At the ML-r²SCAN+U level, AgPb2Mg2V3O12 [I41/acd] shows a hole eff. mass of 7.9 m_e.

At the ML-r2SCAN level, LiLaZnAs₂ [P3m1] shows a hole eff. mass of 0.44 m_e.

According to ML-HSE06 with spin-orbit coupling where it matters, averaged at 300 K, over all directions, BaSrCe₂O₆ [P2₁/m] (carriers: holes) has an average hole effective mass (HSE06) of 2.17 m_e.

At the ML-r²SCAN+rVV10 level, Ga6GeTe10 [P-3m1] shows a hole eff. mass of 1.02 m_e.

According to ML-r2SCAN, LiZn₂InS₄ [I4̄2m] has a hole eff. mass of 0.93 m_e.

At the ML-r²SCAN, averaged at 300 K, over all directions level, Mg4HfN4 [P-1] shows a direction-averaged hole mass of 2.60 m_e.

At the ML-r²SCAN+rVV10 level, Ba₁₂H₂₀OS₄ [P1̄] shows a hole eff. mass of 3.05 m_e.

At the ML model of a calculation of effective masses (r²SCAN on HSE06's structure, without spin-orbit coupling) level, ordered HgSe₀.₈₇₅S₀.₁₂₅ [F4̄3m] shows a direction-averaged hole mass of 0.71 m_e.